"Br6Pb4S0.6Se0.4","ML-estimated band-gap energy","3.31 eV"
Inset: Nd4Ti(SeO)4; ML-estimated band gap E_g = 0.59 eV.
Eu2Ga5B4    ML-estimated atomic volume    15.37 Å³
Chapter 3 focuses on Zn2C6, with an ML-estimated enthalpy of formation from the elements of 0.42 eV/atom.